ML-r²SCAN gives a neutral Hf vacancy (V_Hf) in Ca11HfC24 (C2/m) (Hf-rich) a ΔEf of 5.09 eV.